Machine-learning estimates, not calculations

In (110) (I4/mmm)/ThTe (111) (Pm-3m) / ML-estimated r2SCAN+rVV10 / work per unit area to separate the interface into two free surfaces: 1.93 J m⁻²
TmTl (111) (Pm-3m)/BeO (0001)A (P6<sub>3</sub>mc) / ML-estimated r2SCAN+rVV10 (remark: this method failed a lab check: work of separation) / work per unit area to separate the interface into two free surfaces: 2.26 J m⁻²
ScSi (111) (Cmcm)/V<sub>2</sub>GaC (0001) (P6<sub>3</sub>/mmc) / ML-estimated r2SCAN+rVV10 / work per unit area to separate the interface into two free surfaces: 3.73 J m⁻²
RhTe (10-10) (P6<sub>3</sub>/mmc)/CaCrO<sub>4</sub> (101) (I4<sub>1</sub>/amd) / ML-estimated r2SCAN+rVV10 (remark: this method failed a lab check: work of separation) / work per unit area to separate the interface into two free surfaces: 0.47 J m⁻²
I-42d CuPN2(100) on R-3m TlSbTe2(0001) / ML-estimated r2SCAN+rVV10 / work per unit area to separate the interface into two free surfaces: 1.01 J m⁻²
LiGa (110) (Fd-3m)/CaSe (100) (Fm-3m) / ML-estimated r2SCAN+rVV10 (remark: this method failed a lab check: work of separation) / work per unit area to separate the interface into two free surfaces: 0.55 J m⁻²
ZrSi (001) (Cmcm)/TiO<sub>2</sub> (101) (P4<sub>2</sub>/mnm) / ML-estimated r2SCAN+rVV10 (remark: this method failed a lab check: work of separation) / work per unit area to separate the interface into two free surfaces: 1.88 J m⁻²
WTe<sub>2</sub> (001) (Pmn2<sub>1</sub>)/Ru (10-10) (P6<sub>3</sub>/mmc) / ML-estimated r2SCAN+rVV10 / work per unit area to separate the interface into two free surfaces: 1.66 J m⁻²
P63/mmc Mg(10-11) on Fddd TiSi2(111) / ML-estimated r2SCAN+rVV10 / work per unit area to separate the interface into two free surfaces: 1.6 J m⁻²
MoO<sub>2</sub> (101) (P4<sub>2</sub>/mnm)/Ga<sub>2</sub>O<sub>3</sub> (0001) (R-3c) / ML-estimated r2SCAN+rVV10 (remark: this method failed a lab check: work of separation) / work per unit area to separate the interface into two free surfaces: 1.36 J m⁻²
Pnma NaMgF3(010) on Fm-3m NaH(100) / ML-estimated r2SCAN+rVV10 / work per unit area to separate the interface into two free surfaces: 0.46 J m⁻²
Ta<sub>2</sub>AlC (0001) (P6<sub>3</sub>/mmc)/Yb<sub>3</sub>Si<sub>5</sub> (10-11) (P-62m) / ML-estimated r2SCAN+rVV10 / work per unit area to separate the interface into two free surfaces: 3.71 J m⁻²
CuAu<sub>3</sub> (110) (Pm-3m)/Ba<sub>2</sub>ZnAs<sub>2</sub> (010) (Ibam) / ML-estimated r2SCAN+rVV10 (remark: this method failed a lab check: work of separation) / work per unit area to separate the interface into two free surfaces: 1.62 J m⁻²
Ni(111) on LaAlO3(10−14) (rhombohedral perovskite structure) / ML-estimated r2SCAN+rVV10 (remark: this method failed a lab check: a work of adhesion's change between two substrates) / reversible work per unit area to separate the interface into two free surfaces: 1.48 J m⁻²
PrH<sub>2</sub> (111) (Fm-3m)/BaO (100) (Fm-3m) / ML-estimated r2SCAN+rVV10 (remark: this method failed a lab check: work of separation) / work per unit area to separate the interface into two free surfaces: 0.51 J m⁻²
HoTl (110) (Pm-3m)/CdSe (10-10) (P6<sub>3</sub>mc) / ML-estimated r2SCAN+rVV10 (remark: this method failed a lab check: work of separation) / work per unit area to separate the interface into two free surfaces: 1.21 J m⁻²
Au (111) bonded to SrMoO<sub>4</sub> (112) / ML-estimated r2SCAN+rVV10 (remark: this method failed a lab check: a work of adhesion's change between two substrates) / reversible work per unit area to separate the interface into two free surfaces: 0.53 J m⁻²
Au(001) on ScPO4(100) (zircon structure) / ML-estimated r2SCAN+rVV10 (remark: this method failed a lab check: a work of adhesion's change between two substrates) / reversible work per unit area to separate the interface into two free surfaces: 0.53 J m⁻²
Cu<sub>3</sub>Sn (100) (Pmmn)/CoGa (110) (Pm-3m) / ML-estimated r2SCAN+rVV10 / work per unit area to separate the interface into two free surfaces: 2.65 J m⁻²
CuAlO<sub>2</sub> (10-10) (P6<sub>3</sub>/mmc)/BaSrTi<sub>2</sub>O<sub>6</sub> (110) (I4mm) [perovskite (100)] / ML-estimated r2SCAN+rVV10 / work per unit area to separate the interface into two free surfaces: 0.98 J m⁻²
LaOS (110) (Cmce)/SrMg<sub>2</sub>Bi<sub>2</sub> (10-11) (P-3m1) / ML-estimated r2SCAN+rVV10 / work per unit area to separate the interface into two free surfaces: 0.9 J m⁻²
Cu (110) (Fm-3m)/Sc<sub>2</sub>Te<sub>3</sub> (001) (Fddd) / ML-estimated r2SCAN+rVV10 (remark: this method failed a lab check: work of separation) / work per unit area to separate the interface into two free surfaces: 1.21 J m⁻²
HoAs (100) (Fm-3m)/NdB<sub>3</sub>O<sub>6</sub> (10-1) (C2/c) / ML-estimated r2SCAN+rVV10 (remark: this method failed a lab check: work of separation) / work per unit area to separate the interface into two free surfaces: 0.72 J m⁻²
Ti<sub>3</sub>B<sub>4</sub> (001) (Immm)/W (110) (Im-3m) / ML-estimated r2SCAN+rVV10 / work per unit area to separate the interface into two free surfaces: 4.12 J m⁻²